Surrogate-model predictions

According to ML-predicted HSE06 hybrid DFT, F on O's site next to Sn on Al's site in alpha-Al2O3 (R-3c) has a binding energy of the complex for (F_O-Sn_Al)′′ from F_O′ + Sn_Al′ (positive means attraction) of 1.99 eV.

According to surrogate HSE06 hybrid DFT, the complex formed by Ga at the Si position and Sn at the Si position in low quartz (SiO2) has a binding energy of the complex for neutral defects (positive means attraction) of 0.15 eV.

At the ML-HSE06 hybrid DFT level, the complex formed by Mn at the Ga position and P at the Ga position in GaN shows a binding energy of the complex for neutral defects (positive means attraction) of 2.39 eV.

According to surrogate HSE06 hybrid DFT, the complex formed by C at the O position and Sr at the Sn position in rutile SnO2 has a binding energy of the complex for neutral defects (positive means attraction) of 5.71 eV.

At the ML-predicted HSE06 hybrid DFT level, the complex formed by a substitutional N impurity and Be at an interstitial site in Si shows a binding energy of the complex for (N_Si-Be_i)′ from N_Si′ + Be_i^× (positive means attraction) of 1.66 eV.

According to ML-HSE06 hybrid DFT, the complex formed by Y at the Ga position and F at an interstitial site in β-Ga2O3 (C2/m) has a binding energy of the complex for (Y_Ga-F_i)′ from Y_Ga^× + F_i′ (positive means attraction) of 0.76 eV.

According to surrogate HSE06 hybrid DFT, the complex formed by Sn at the B position and O at an interstitial site in cubic BAs has a binding energy of the complex for E_F at the CBM (positive means attraction) of -0.05 eV.

At the ML-HSE06 hybrid DFT level, the complex formed by a substitutional Sb impurity and C at an interstitial site in Ge shows a binding energy of the complex for neutral defects (positive means attraction) of 0.56 eV.